Crystal	Space group	Functional	Remark	Result
Cu2NpO4 (copper neptunium oxide)	C2/m	ML-r2SCAN shifted to the HSE06 gap	-	refractive index at 589 nm 2.5
WC/Ge (100) Schottky junction	-	ML-r2SCAN with HSE06 band edges	this method failed a lab check	p-type SBH 0.1 eV